Estimated by a model fitted to DFT

Calculations on the Mn_Hf-Si_O pair in monoclinic HfO2 with ML-HSE06 yield a binding energy of the +2 complex of 3.87 eV.